Approximate values from a learned model for possibly hypothetical materials

ML-DFT-r2SCAN gives the (010) surface plane of monoclinic Pb15Zr16O45(SeO3) (C2, No. 5) a surface energy of 1.03 J m⁻². ML-DFT-r2SCAN gives the (116) surface of PrAu2Te2 (I4/mmm) a surface energy of 0.30 J m⁻². ML-DFT-r2SCAN gives an orthorhombic Mg7BeZn16S24(100) slab (Imm2, No. 44) a surface energy of 0.58 J m⁻². ML-r2SCAN+rVV10 predicts that a monoclinic TlAgZn2As2S6(10-1) slab (Pm, No. 6) has a surface energy of 0.44 J m⁻².